Estimated by a model fitted to DFT

ML-predicted r²SCAN+rVV10 predicts that P6/mmm MgB2(10-11) on F-43m DyNiSb(100) (remark: this method failed a lab check: work of separation) has an interfacial work of separation of 2.27 J m⁻².
ML-predicted r²SCAN+rVV10 predicts that monoclinic Pt5Se4(001) on a cubic BaSe(100) substrate (remark: this method failed a lab check: work of separation) has an interfacial work of separation of 0.71 J m⁻².
ML-predicted r²SCAN+rVV10 predicts that Pnnm Pd2B(010) on P63/mmc Ti3SiC2(10-12) has an interfacial work of separation of 3.08 J m⁻².
ML-predicted r²SCAN+rVV10 predicts that Fm-3m Cu(111) on Pbcn V2C(010) has an interfacial work of separation of 3.64 J m⁻².
ML-predicted r²SCAN+rVV10 predicts that Ni(111) on Na2O(110) (antifluorite structure) (remark: this method failed a lab check: a work of adhesion's change between two substrates) has an interfacial work of separation of 1.3 J m⁻².
ML-predicted r²SCAN+rVV10 predicts that MAX-phase Zr2InN(0001) on a rhombohedral MnTiO3(0001) substrate (remark: this method failed a lab check: work of separation) has an interfacial work of separation of 2.86 J m⁻².
ML-predicted r²SCAN+rVV10 predicts that P3121 AlPO4(10-10) on I4122 CdAs2(110) has an interfacial work of separation of 0.64 J m⁻².
ML-predicted r²SCAN+rVV10 predicts that Heusler Co2FeGa(111) on an orthorhombic Fe3Al2Si4(010) substrate has an interfacial work of separation of 4.69 J m⁻².
ML-predicted r²SCAN+rVV10 gives Pnma PtSi(101) on P4/mmm TaRu(101) an interfacial work of separation of 3.73 J m⁻².
ML-predicted r²SCAN+rVV10 predicts that Pnma La2TiO5(001) on I41/a SrWO4(001) has an interfacial work of separation of 1.16 J m⁻².
ML-predicted r²SCAN+rVV10 predicts that tetragonal TiAl(101) on a cubic YSb(100) substrate has an interfacial work of separation of 1.73 J m⁻².
ML-predicted r²SCAN+rVV10 gives bcc Cr(110) on a rhombohedral KYS2(0001) substrate (remark: this method failed a lab check: work of separation) an interfacial work of separation of 0.33 J m⁻².